# A fitted model's guesses for known or invented materials (not simulated directly)

ML-r2SCAN+rVV10 with HSE06 band edges predicts that Bi2O2Se (103) on a GeSe (100) substrate has a band offset VBM(Bi2O2Se) − VBM(GeSe) of -0.93 eV.